Surrogate-model predictions

Formula & Theory & Remark & Work of separation [J m-2] \\
\hline
MgCu$_2$(100)/MoB(001) & estimated r2SCAN+rVV10 & - & 3.19 \\
TiRe(110)/Al(111) & estimated r2SCAN+rVV10 & - & 4.41 \\
GeSb$_2$Te$_4$(0001)/GaP(111)B & estimated r2SCAN+rVV10 & - & 0.46 \\
CuSe$_2$(101)/LaCuOS(001) & estimated r2SCAN+rVV10 & this method failed a lab check: work of separation & 0.99 \\